Estimates, from a fitted model

# ML-estimated characteristic Debye temperature [K]; ML-estimated average atomic volume [Å³/atom]; ML-estimated thermal conductivity [W/m·K]; ML-estimated bulk modulus B [GPa]; ML-estimated modulus of elasticity [gigapascals]
Zr2Ni0.55Fe0.45: 231 18.74 6.6 100 76
NiMgP3: 481 15.82 6.7 100 146
Mg0.95Al0.05B2: 1024 9.74 97 140 268
SnAs2O9: 313 15.39 4.62 33 59
cubic NiAg3Sb3S7 (space group Fm-3m, no. 225): 199 21.4 0.367 41 45.6
monoclinic GeB5H11N3 (space group P2/c, no. 13): 347 9.80 2.81 15 23.1
Be3Sb2Se6: 217 22.7 1.76 32 42.3
Co0.4Fe0.6: 476 11.72 115 180 217
Sc4Zn4Pd: 345 18.28 22.6 90 118
Ba0.92Ni4Sb4.3Sn7.7: 264 22.9 17.4 80 108
Pr21Fe8Sb7C12: 256 21.6 1.63 80 100
Zn2H3Cl7: 187 21.5 0.99 13 16.9
Mg0.5Ca0.5F2: 483 12.44 5.00 79 90
cubic GeFeMn (space group F-43m, no. 216): 381 13.01 7.1 100 150
B0.25Al0.75As: 414 20.3 22.2 90 122
Ba2LuMoO6: 422 14.40 3.15 150 199
La2.97Pr0.03Ni2B2N2.9: 326 14.33 14.6 140 164
LiCuAs: 307 15.40 26.4 65 76
hexagonal GdAu2Sn (space group P6_3/mmc, no. 194): 160 21.3 19.8 100 66
Cs2Mn2S9: 179 27.9 1.21 16 22.6
Ca0.97Sr0.03Zn2Sb2: 232 25.7 2.31 50 48.2
Lu0.77Y0.23MnSi: 353 17.81 3.18 110 163
Zn2SiH2S5: 308 18.95 2.17 39 50.0
SrCa2ErSb3: 234 30.9 1.23 44 68
CrReSe4: 222 20.0 5.2 48 71
CdSnSb2: 197 33.9 3.41 48 48.3
CaRh2Sb2: 230 20.6 14.7 90 94
F2: 157 15.15 2.33 4.0 8.9
Sc3Co: 295 20.3 2.74 70 67
Ca(AlCu)2: 349 18.01 69 76 90
SmAlP3: 386 19.69 2.52 80 126
BaNi2Sb2: 207 22.6 15.3 56 64